A fitted model's guesses for real and hypothetical materials (not first-principles results).

With ML-r2SCAN, we obtain for Lu7Ni2Te2 (Imm2) an optical absorption per unit volume of a small spherical particle in water between 400 and 700 nm of 18 μm²/μm³.
With ML-r2SCAN, we obtain for SrCa2Mg3Zn3Ga3 (#115) an optical absorption per unit volume of a small spherical particle in water between 400 and 700 nm of 16 μm²/μm³.
With ML-r2SCAN, we obtain for Ca4Ga2Ag3 (#164) an optical absorption per unit volume of a small spherical particle in water between 400 and 700 nm of 32 μm²/μm³.
With ML-r2SCAN, we obtain for Ta4Ag3Rh2Au3 (#123) an optical absorption per unit volume of a small spherical particle in water between 400 and 700 nm of 17 μm²/μm³.
Calculations on HfSiNb4 (#216) with ML-r2SCAN yield an optical absorption per unit volume of a small spherical particle in water between 400 and 700 nm of 11 μm²/μm³.
Calculations on Sr2Ir5Bi4 (#69) with ML-r2SCAN yield an optical absorption per unit volume of a small spherical particle in water between 400 and 700 nm of 18 μm²/μm³.
Calculations on YbAu4Sn12 (Im-3) with ML-r2SCAN yield an optical absorption per unit volume of a small spherical particle in water between 400 and 700 nm of 10 μm²/μm³.
With ML-r2SCAN, we obtain for Al43Ge14PdPt7 (#123) an optical absorption per unit volume of a small spherical particle in water between 400 and 700 nm of 7.7 μm²/μm³.